Surrogate-model predictions

1. cubic Laves phase PrPt2 (110) grown on tetragonal CsAgO (110): estimated r²SCAN+rVV10 (remark: this method failed a lab check: work of separation) work of separation 1.23 J m⁻²